The numbers that follow are not calculations or measurements: all are machine-learned estimates of what the specified method would give. Some random noise has been added.

For a pair of adjacent defects in bulk 2H-WS2 comprising an interstitial Al atom and Co at an interstitial site, the pair binding strength (energy by which the neutral pair lies below its separate neutral constituents) expected from ML-HSE06 is 0.85 eV.
In this work, the neutral binding energy (referenced to the two isolated neutral defects, positive if pairing is favoured) for a defect pair in cuprite Cu2O with Li on the Cu sublattice next to Bi on the O sublattice at the ML-HSE06 level is -0.3 eV.
For reference, the ML-HSE06 pair dissociation energy (energy needed to split the neutral pair into isolated neutral defects) for the centre in monoclinic ZrO2 resulting from the capture of the Pd interstitial by an empty O lattice site is 2.7 eV.
With the ML-HSE06 functional, the neutral binding energy (referenced to the two isolated neutral defects, positive if pairing is favoured) for the P-on-N substitution in the first coordination shell of one As atom in place of a host Al atom in AlN works out to 1.6 eV.
The ML-HSE06 pair binding energy (neutral charge states, negative if unbound) for the 1NN complex of the H interstitial with one W atom in an interstitial position in bulk 2H-MoS2 is 1.41 eV.
For the neutral complex binding energy for the 1NN complex of Nb occupying one Zn site with Nb on the Zn sublattice in ZnO, the ML-HSE06 value is about 0.0 eV.
Using ML-HSE06, we find that the pairing energy (isolated neutral defects minus neutral pair, positive if bound) for a single vanadium interstitial directly beside a single Cu interstitial in cubic BN is 2.3 eV.
When an adsorbed Mn atom as a nearest neighbour of substitutional Mg on the Mo site in monolayer MoSe2 is treated with ML-HSE06, the binding energy (drop in energy from two distant neutral defects to one neutral pair) is 2.8 eV.
Based on ML-HSE06, the binding energy (drop in energy from two distant neutral defects to one neutral pair) for an interstitial Cu atom with the Ta_i defect as its nearest neighbour in HfSiO4 (I41/amd) is estimated at -0.2 eV.
For the Sr-on-Mo substitution as a nearest neighbour of a single N atom replacing S in monolayer MoS2, the pair dissociation energy (energy needed to split the neutral pair into isolated neutral defects) at the ML-HSE06 level of theory is about 0.98 eV.
What does ML-HSE06 give for the binding energy (drop in energy from two distant neutral defects to one neutral pair) of In occupying one B site and a vacancy left by a missing As atom side by side in BAs? 3.32 eV.
The ML-HSE06 prediction for the pair binding energy (neutral charge states, negative if unbound) of C occupying one Zn site directly beside As at a site normally held by Zn in ZnSe (F-43m) is 0.6 eV.
The ML-HSE06 number for the pair binding strength (energy by which the neutral pair lies below its separate neutral constituents) of the H_i defect as a nearest neighbour of the Pd_i defect in α-quartz SiO2 is about 2.7 eV.
In the case of an interstitial C atom and substitutional Hf on the C site on neighbouring sites in diamond, the neutral complex binding energy from ML-HSE06 is 1.84 eV.
When In0.5Ga0.5As, with In and Ga in alternate (001) planes (the real alloy is mostly random) containing substitutional Bi on the Ga site and the In vacancy as nearest neighbours is treated with ML-HSE06, the pair binding energy (energy of the isolated neutral defects minus that of the neutral pair) is 1.3 eV.
